Surrogate-model predictions

We ran estimated HSE on the B_Hf–Sn_Hf complex in monoclinic HfO2 (P21/c) (remark: shallow levels aren't counted) and found that its ε(2+/+) − Ev is 0.36 eV.